Estimates, from a fitted model

For each compound: ML-estimated Poisson's ratio; ML-estimated formation enthalpy [eV/atom]
Cu2Ga0.27Ge0.73Se3, 0.29 -0.34
silver ruthenium fluoride Ag5RuF9, 0.40 -1.5
PrMnGe3 (P63/mmc), 0.24 -0.55
La-Li compound LaLi5, 0.33 0.00
zirconium monogermanide, 0.25 -0.9